* Bi8MgS19Te3 (space group P-42m): ML-HSE estimated E_gap 1.53 eV
* Ta3Ge (space group Cmcm): ML-r²SCAN estimated E_gap 0.00 eV